Values estimated by a neural network for real and hypothetical materials:

With ML-r2SCAN+rVV10, we obtain for the ScB$_{2}$(10$\bar{1}$1)/Ta$_{2}$N(0001) interface a CPD of -1.01 eV.
With ML-r2SCAN+rVV10 with HSE06 band edges, we obtain for La$_{2}$O$_{2}$Te(103) covered by Be(10$\bar{1}$0) (remark: this method failed a lab check) a p-SBH of 1.34 eV.
Calculations on Ag(111) on NbC(001) (rock salt structure) with ML-r2SCAN+rVV10 (remark: this method failed a lab check) yield an adhesion work (no more than twice the surface energy of the metal) of 1.66 J/m2.
With ML-r2SCAN+rVV10 and r2SCAN, we obtain for ordered Hg$_{0.25}$Cd$_{0.5}$Zn$_{0.25}$Se (space group No. 90) a dimensionless Fröhlich coupling strength for electrons of 0.356.